Machine-learning estimates, not calculations

With surrogate HSE06, we obtain for one O atom in place of a host Zr atom with P on the Zr sublattice as its nearest neighbour in monoclinic ZrO2 (remark: shallow levels aren't counted) a E(+3/+2) − E_VBM of 0.98 eV. Calculations on a nearest-neighbor pair of a Mn_i interstitial and W at a Ga site in beta-Ga2O3 with surrogate HSE06 (remark: shallow levels aren't counted) yield a ε(+4/+3) above the valence band maximum of 1.87 eV. Calculations on the Mo_Al-Sc_Al pair in rhombohedral LaAlO3 with surrogate HSE06 (remark: shallow levels aren't counted) yield a (+2/+1) level measured from the valence band maximum of 2.93 eV. With ML-estimated HSE06, we obtain for the B_Ga-V_P complex in zinc-blende GaP (remark: shallow levels aren't counted) a ε(-1/-2) above the valence band maximum of 2.12 eV. Calculations on the Ta_Ga-V_As pair in zinc-blende GaAs with estimated HSE06 (remark: shallow levels aren't counted) yield a transition level above valence band (0/-1) of 1.01 eV. Calculations on titanium in place of one silicon atom next to interstitial silicon in β-Si3N4 with surrogate HSE06 (remark: shallow levels aren't counted) yield a transition level above valence band (-1/-2) of 4.85 eV. With ML-estimated HSE06, we obtain for B replacing a C atom next to a Pd atom occupying a C site in C (Fd-3m) (remark: shallow levels aren't counted) a +1/0 level relative to the VBM of 1.42 eV. Calculations on the Sc_Si-F_i pair in alpha-quartz SiO2 (P3221) with ML-estimated HSE06 (remark: shallow levels aren't counted) yield a thermodynamic charge transition level (0/-1) from the valence band of 2.11 eV. Calculations on a complex of Ta at a site normally held by Mo and the Ta_Mo substitutional defect at nearest-neighbour separation in 2H-MoS2 (P63/mmc) with ML-predicted HSE06 (remark: shallow levels aren't counted) yield a ε(-1/-2) − E_V of 0.36 eV. With ML-predicted HSE06, we obtain for the Sr_Hf-Cr_i complex in monoclinic HfO2 (P21/c) (remark: shallow levels aren't counted) a -1/-2 charge-state transition energy above the VBM of 4.28 eV. With ML-estimated HSE06, we obtain for a Fe_i interstitial beside a Cu_i interstitial in sinoite (Si2N2O) (remark: shallow levels aren't counted) a +2/+1 level relative to the VBM of 2.34 eV. With ML-HSE06, we obtain for substitutional iron on the magnesium sublattice beside boron substituting for magnesium in MgO (Fm-3m) (remark: shallow levels aren't counted) a transition level for -1/-2 relative to the VBM of 6.46 eV. With surrogate HSE06, we obtain for substitutional Zn on the Al site and Br at a site normally held by O on neighbouring sites in α-Al2O3 (remark: shallow levels aren't counted) a thermodynamic charge transition level (+2/+1) from the valence band of 0.46 eV. Calculations on a P atom occupying a N site paired with Zr substituting for B in bulk hexagonal BN with estimated HSE06 (remark: shallow levels aren't counted) yield a 0/-1 charge-state transition energy above the VBM of 3.57 eV. Calculations on substitutional Al on the Zn sublattice next to Nb at a Zn site in wurtzite ZnO with ML-estimated HSE06 (remark: shallow levels aren't counted) yield a +3/+2 ionization level above the VBM of 1.62 eV. Calculations on one O atom in place of a host C atom directly beside Cu at an interstitial site in 4H-SiC with estimated HSE06 (remark: shallow levels aren't counted) yield a transition level above valence band (0/-1) of 3.03 eV. With ML-estimated HSE06, we obtain for Cu at a Zr site beside an As atom occupying an O site in Hf0.5Zr0.5O2 in hafnia's polar orthorhombic form, with Hf and Zr in alternate (001) planes (remark: shallow levels aren't counted) a 0/-2 level relative to the VBM of 2.93 eV. With ML-estimated HSE06, we obtain for Cu on Ti's site next to Te on O's site in anatase TiO2 (I41/amd) (remark: shallow levels aren't counted) a transition level above valence band (+5/+3) of 1.43 eV. Calculations on Ag on Si's site next to Te on Si's site in silicon with ML-estimated HSE06 (remark: shallow levels aren't counted) yield a +2/+1 ionization level above the VBM of 0.03 eV. With ML-HSE06, we obtain for a single As atom replacing Ge in the first coordination shell of the K interstitial in germanium (remark: shallow levels aren't counted) a +2/0 charge-state transition energy above the VBM of 0.56 eV. Calculations on the nearest-neighbour pair of a single As atom replacing Ti and Cl at a site normally held by O in antiferrodistortive SrTiO3 with surrogate HSE06 (remark: shallow levels aren't counted) yield a +2/0 charge-state transition energy above the VBM of 2.93 eV. Calculations on a nearest-neighbor pair of Sc on the Ga site and a Cl atom occupying a N site in wurtzite GaN with estimated HSE06 (remark: shallow levels aren't counted) yield a ε(+2/0) referenced to the valence band edge of 3.01 eV. With surrogate HSE06, we obtain for a nearest-neighbor pair of Te substituting for Se and P at a Se site in bulk 2H-WSe2 (remark: shallow levels aren't counted) a position of the 0/-1 level above the VBM of 0.17 eV. With estimated HSE06, we obtain for the Si_Al-Zn_Al complex in wurtzite AlN (P63mc) (remark: shallow levels aren't counted) a E(+1/0) − E_VBM of 0.41 eV.